Predictions of a model fitted to DFT for real and hypothetical materials.

Calculations on Zr₈Rh₃Ag in P4/mmm, no. 123 with ML-r2SCAN yield a bulk over shear modulus of 2.5.
With ML-HSE06, we obtain for NaUCl6 in P-1 a predicted least direct gap of 3.3 eV.